These calculated values have been blurred a little, so none is exact

| crystal | case | method | binding energy (positive if they attract) (W_Hf(-1) + Zr_Hf(0) → W_Hf–Zr_Hf(-1)) [eV] |
|---|---|---|---|
| monoclinic HfO2 | Zr at a Hf site beside W on the Hf site | approximate HSE06 | -0.33 |